These calculated values have been blurred a little, so none is exact.

Next is the complex formed by the cadmium vacancy and an iodine substitutional on tellurium in cadmium telluride (CdTe), where approximate HSE06 puts the binding energy E_b (neutral pair from neutral constituents, energy released on pairing) at 1.6 eV.
Entry for the complex formed by arsenic on a lattice site and arsenic on a lattice site in germanium (Ge): approximate HSE06 binding energy E_b (neutral pair from neutral constituents, energy released on pairing) = about -0.44 eV.
Property: binding energy E_b (neutral pair from neutral constituents, energy released on pairing); system: the complex formed by antimony on a lattice site and aluminum on a lattice site in silicon (Si); approximate HSE06 value: about 1.73 eV.
Applied to the complex formed by tellurium on a lattice site and gallium on a lattice site in silicon (Si), approximate HSE06 gives the binding energy E_b (neutral pair from neutral constituents, energy released on pairing) as 2.10 eV.
The binding energy E_b (neutral pair from neutral constituents, energy released on pairing) obtained with approximate HSE06 for the complex formed by the oxygen vacancy and a gallium substitutional on hafnium in monoclinic ordered Hf0.5Zr0.5O2 (Pc, ordered alloy structure) is 3.82 eV.
[approximate HSE06] The binding energy E_b (neutral pair from neutral constituents, energy released on pairing) for S on O's site next to Si on Hf's site in monoclinic HfO2 (P21/c) (remark: a level of S_O–Si_Hf may be missing) is 2.09 eV.
Evaluating the binding energy E_b (neutral pair from neutral constituents, energy released on pairing) for the complex formed by the oxygen vacancy and an aluminum substitutional on zirconium in monoclinic ordered Hf0.5Zr0.5O2 (Pc, ordered alloy structure) with approximate HSE06 gives 3.61 eV.
Result for Be on Ga's site next to S on O's site in β-Ga2O3 (C2/m), approximate HSE06 level, binding energy E_b (neutral pair from neutral constituents, energy released on pairing): about 1.68 eV.
As for the complex formed by the magnesium vacancy and an aluminum substitutional on magnesium in magnesium oxide (MgO), the binding energy E_b (neutral pair from neutral constituents, energy released on pairing) with approximate HSE06 comes out at about 6.03 eV.
The binding energy E_b (neutral pair from neutral constituents, energy released on pairing) that approximate HSE06 assigns to the complex formed by a nitrogen self-interstitial and a gallium substitutional on aluminum in aluminum nitride (AlN) is about -0.13 eV.
The approximate HSE06 data give the binding energy E_b (neutral pair from neutral constituents, energy released on pairing) for the complex formed by the yttrium vacancy and a nitrogen substitutional on oxygen in cubic yttrium oxide as about 4.4 eV.
Note on interstitial H next to interstitial N in monoclinic HfO2 (P21/c) (remark: H_i–N_i can rearrange into a lower defect; N_i can rearrange into a lower defect): binding energy E_b (neutral pair from neutral constituents, energy released on pairing) with approximate HSE06 is 3.83 eV.
Approximate HSE06 | the complex formed by an oxygen self-interstitial and an aluminum substitutional on yttrium in cubic yttrium oxide (Ia-3) | binding energy E_b (neutral pair from neutral constituents, energy released on pairing) | 0.40 eV
We report the approximate HSE06 binding energy E_b (neutral pair from neutral constituents, energy released on pairing) for Sc on Ti's site next to Sc on Ti's site in tetragonal SrTiO3 (I4/mcm) (remark: sensitive to the host's soft mode; the perfect host can distort, which the reference lacks) as about 0.23 eV.
For the complex formed by a tellurium substitutional on arsenic and a silicon substitutional on gallium in gallium arsenide (GaAs), the binding energy E_b (neutral pair from neutral constituents, energy released on pairing) at the approximate HSE06 level of theory is about -0.42 eV.
With the approximate HSE06 functional, the binding energy E_b (neutral pair from neutral constituents, energy released on pairing) for the complex formed by a scandium substitutional on zirconium and an aluminum substitutional on zirconium in m-zirconia (remark: the host may rearrange around Al_Zr–Sc_Zr(0)) works out to 0.8 eV.
For reference, the approximate HSE06 binding energy E_b (neutral pair from neutral constituents, energy released on pairing) for the complex formed by a silicon substitutional on boron and a silicon substitutional on boron in cubic boron nitride is about 2.68 eV.
For Be on Si's site next to Ti on Si's site in 4H-SiC (P63mc), the binding energy E_b (neutral pair from neutral constituents, energy released on pairing) at the approximate HSE06 level of theory is 0.09 eV.
